AgInSe₂ (I4̄2d), substitutional fluorine impurity at the selenium site by ML-r2SCAN+rVV10 with HSE06 band edges (remark: further charges may be stable) → trap depth E_c − E_t (+/0) 0.00 eV
Fr₄KSr₃Ca₃F₁₇ (P4/mmm) by ML-r2SCAN meta-GGA → longitudinal sound velocity v_L 4.03 km/s
TaB₂ (I4₁/amd) by ML-r2SCAN meta-GGA → R at λ = 550 nm 75.5 %
non-crystalline (Si₀.₆₆Te₀.₃₄)O₂ by ML-r2SCAN with HSE06's shift (remark: a learned potential made the glass; this method failed a lab check) → refractive index at a wavelength of 633 nm 1.718
Ba4Zn2CuNiPd12 (Cmm2) by ML-r2SCAN meta-GGA → resistivity–mean free path product (ρλ) 37.5 ×10⁻¹⁶ Ω m²
Hf₃Zn₂Bi₂Pd (P4̄2m) by ML-r2SCAN meta-GGA → reflectivity at the bottom of the spectral dip 46.3 %
MgPd₂In₂ (C2/m) by ML-r2SCAN meta-GGA → bandwidth of hyperbolic dispersion 0.000 eV
Cr₂CoCu₂O₆ (P1̄) by ML-r2SCAN+U → energy advantage of parallel spin alignment over the best alternative arrangement -25 meV per magnetic atom